Values estimated by a neural network (not first-principles results)

- CsNpTe2 (P6_3/mmc): ML-r²SCAN K0 28.1 GPa
- Cs2Y2SeS3 (P6/mmm): ML-r²SCAN K0 43.8 GPa